Room-temperature ML-estimated optical refractive index of La3Al5O12 [Ia-3d]: 1.9
Ni2Rb2S3O12 | ML-estimated refractive index | 1.6